# Predictions of a model fitted to DFT for real and hypothetical materials (not simulated directly)

formula  space group  case  method  remark  result
crystalline Ta3TiN4/a-ZrO2  -  -  ML-r2SCAN  a learned potential made the glass; this method failed a lab check  effective workfunction Φ_eff 4.0 eV
AcTiPO6  P312  -  ML-r2SCAN+U, with HSE06's ε∞  -  εs 21
Na2C2SeSN2  P21/c  -  ML-HSE06  -  estimated band-gap energy 4.4 eV
HfPd3  Fm-3m  (111) facet  ML-r2SCAN+rVV10  -  surface energy γ 2.2 J/m^2